Formula  Symmetry  Case  Functional  Remark  Result
V3Ge/c-BN(001)  -  -  ML-r²SCAN with HSE06 band edges  this method failed a lab check  electron barrier 3.24 eV
Ni5CoSi2  I4/mmm  -  ML-r2SCAN  -  predicted band gap 0.00 eV
Fm-3m Na2Se(111)/P63/mmc WS2(0001)  -  -  ML-r²SCAN+rVV10 with HSE06 band edges  -  valence offset (film less substrate) 0.49 eV
SrSnO3(001)–Rh(001) interface  -  -  ML-r²SCAN+rVV10 with HSE06 band edges  -  electron barrier 0.61 eV
amorphous SiO2/HfO2 stack with an oxide layer whose cations are 75% aluminum and 25% neodymium  -  -  ML-r2SCAN  a learned potential made the glass; this method failed a lab check; the HfO2 is largely crystalline  threshold shift -0.125 V
CaGeO3  P-1  F_{O} center, in the growth environment that most promotes this defect  ML-r²SCAN with HSE06 band edges  further charges may be stable  formation energy with Fermi level in mid gap 0.52 eV
I4/mmm Ca4As2O(101)/P63/mmc BN(0001) stack, fit 2  -  -  ML-r²SCAN+rVV10  this method failed a lab check  work of separation 0.34 J/m²
Au3Zn/O-terminated diamond(111)  -  -  ML-r2SCAN  -  interface energy -1.73 J/m²
bilayer Ta2AgF12  -  -  ML-r²SCAN+rVV10  this method failed a lab check  work of separation 0.259 J/m²
antimony in silver at 550 K  -  -  ML-r2SCAN  -  free energy of segregation to grain boundaries -0.17 eV
Zn3V2O8  Cc  for T = 300 K  ML-r2SCAN  -  isotopically pure lattice thermal conductivity 2.24 W/(m K)
Re2P on diamond(111)  -  -  ML-r²SCAN with HSE06 band edges  this method failed a lab check  electron barrier 4.37 eV
amorphous TiO2-SrO-TeO2 (molar ratio 51:29:20)  -  -  ML-r²SCAN with HSE06's shift  a learned potential made the glass; this method failed a lab check  predicted Tauc gap 3.97 eV
monolayer MoSe2 on NiTe2  -  -  ML-r²SCAN+rVV10 with HSE06 band edges  this method failed a lab check  electron barrier 0.80 eV
KRhGa2  P4/nmm  (110) surface  ML-r²SCAN+rVV10  -  work function 3.10 eV
HfLa2N2S2  I41/acd  Nb_{Hf} center  ML-HSE06  further charges may be stable  transition level above valence band (+1/0) 1.68 eV
Sc5YN6  C2/m  paired Sc-on-Y and Y-on-Sc antisites, charge: 0  ML-r2SCAN  -  energy to exchange two nearby atoms -0.11 eV
InPd8Se2(20-1) surface  Cm  -  ML-r2SCAN  -  surface energy 0.96 J/m²
CoSnF6  R-3  -  ML-PBEsol+U  -  static dielectric constant 5.48
amorphous TiO2-SiO2 (35 mol% SiO2, balance TiO2)  -  -  ML-r²SCAN+rVV10  a learned potential made the glass  formation energy -3.15 eV/atom
La13GeMo6Se3  C2/c  -  ML-HSE06  -  predicted band gap 0.00 eV
amorphous Si0.62Al0.31Sc0.07O1.1N0.47  -  -  ML-r2SCAN  a learned potential made the glass  formation energy -2.39 eV/atom
amorphous Si90Mg10 oxide  -  -  ML-r2SCAN  a learned potential made the glass  formation energy -2.91 eV/atom
Hf4V4N3O  Imm2  (010) surface  ML-r2SCAN  -  work function 3.44 eV